Rough figures, taken from calculations and perturbed at random.

Checked the approximate r2SCAN migration barrier for 3D percolation for diffusion of gallium-site boron via gallium vacancies in wurtzite GaN (-3 charge state) and got 2.34 eV.
If you need the barrier to migration in the [1 0 1] direction for Sn(i) migration in monoclinic ZrO2 (neutral), approximate HSE06 gives 1.44 eV.
Here the barrier to migration in the [1 -1 0] direction for Mo(i) migration in rutile TiO2 (+6 charge state) (remark: r2SCAN's barrier changed by +0.97 eV from the smaller supercell to the larger, so it may not be converged in the cell's size) is given by approximate r2SCAN as about 0.6 eV.
Modelling Sb migration by the interstitial mechanism in Y2O3 (Ia-3, bixbyite, charge -1) with approximate HSE06, one finds that the migration barrier for 3D percolation is 1.78 eV.
Modelling C(i) migration in fcc Ag with approximate r2SCAN, one finds that the migration barrier for 3D percolation is about 1.1 eV.
For a system consisting of K(i) migration in wurtzite ZnO (+1 charge state), the approximate HSE06 E_m in the (0 0 1) plane is 0.17 eV.
Our approximate r2SCAN estimate of the migration barrier for 3D percolation for Si(i) migration in zinc-blende BAs (+2 charge state) (remark: In r2SCAN a form with the displaced host atom further from the guest, or the host further rearranged, lies up to 0.8 eV below the lowest compact form) is about 1.5 eV.
For La(i) migration in zircon-type ZrSiO4 (+3 charge state) (remark: In r2SCAN a form with the displaced host atom further from the guest, or the host further rearranged, lies up to 0.2 eV below the lowest compact form), the barrier to migration in the [0 0 1] direction expected from approximate HSE06 is 1.7 eV.
The approximate HSE06 functional places the migration barrier for 3D percolation for Ni(i) migration in zinc-blende GaSb (neutral) at 0.42 eV.
Using approximate HSE06, we find that the barrier to migration in the [0 1 0] direction for Br(i) migration in ordered crystalline ZnGaInO4 (-1 charge state) (remark: r2SCAN's barrier changed by -0.40 eV from the smaller supercell to the larger, so it may not be converged in the cell's size; In r2SCAN another form that isn't compact lies up to 0.2 eV below the one that the barrier counts from) is 1.0 eV.
The approximate r2SCAN value of the E_m in the (0 0 1) plane for Mg migration by the vacancy mechanism in TaN (P-6m2, WC-type, on Ta's site, paired with a vacancy of Ta) is 3.47 eV.
